These calculated values have been blurred a little, so none is exact

crystal	symmetry	system	functional	remark	result
wurtzite GaN	P6₃mc	In replacing Ga paired with Be in an interstitial position	approximate HSE06 hybrid DFT	-	complex binding energy for EF at midgap (positive = bound) 0.21 eV
baddeleyite-type HfO₂	-	Nb replacing Hf paired with F in an interstitial position	approximate HSE06 hybrid DFT	Nb_Hf–F_i can rearrange into a lower defect; the host may rearrange around F_i(0); F_i can rearrange into a lower defect	complex binding energy for neutral defects (positive = bound) 2.68 eV